These calculated values have been blurred a little, so none is exact

* rutile germanium(IV) oxide in P4$_2$/mnm, N$_\text{O}$-N$_\text{O}$ pair: approximate HSE06 hybrid DFT (remark: the host may rearrange around N_O–N_O(+4); the host may rearrange around N_O(+4)) binding energy (positive if they attract) (N_O(0) + N_O(+4) → N_O–N_O(+4)) 2.91 eV
* m-hafnium(IV) oxide, Ca$_\text{Hf}$-Y$_\text{Hf}$ pair: approximate HSE06 hybrid DFT binding energy (positive if they attract) (Ca_Hf(-2) + Y_Hf(-1) → Ca_Hf–Y_Hf(-3)) -0.24 eV
* 2H-tungsten(IV) sulfide in P6$_3$/mmc, Mo$_\text{W}$-N$_\text{S}$ pair: approximate HSE06 hybrid DFT binding energy (positive if they attract) (Mo_W(0) + N_S(-1) → Mo_W–N_S(-1)) -0.24 eV
* h-BN in P63/mmc, C on B's site next to N on B's site: approximate HSE06 hybrid DFT (remark: the host may rearrange around N_B(-1)) binding energy (positive if they attract) (C_B(0) + N_B(-1) → C_B–N_B(-1)) 1.79 eV
* wurtzite ZnO in P63mc, Sn on Zn's site next to Sn on Zn's site: approximate HSE06 hybrid DFT binding energy (positive if they attract) (between neutral defects) 0.24 eV
* α-aluminum(III) oxide, Ca$_\text{Al}$-Cl$_\text{O}$ pair: approximate HSE06 hybrid DFT binding energy (positive if they attract) (between neutral defects) 8.18 eV
* diamond cubic Si in Fd-3m, C on Si's site next to interstitial C: approximate HSE06 hybrid DFT binding energy (positive if they attract) (between neutral defects) 1.56 eV
* 4H-carborundum in P6$_3$mc, N$_\text{C}$-V$_\text{Si}$ pair: approximate HSE06 hybrid DFT (remark: N_C–v_Si can rearrange into a lower defect; v_Si can rearrange into a lower defect) binding energy (positive if they attract) (N_C(+1) + v_Si(0) → N_C–v_Si(+1)) 0.25 eV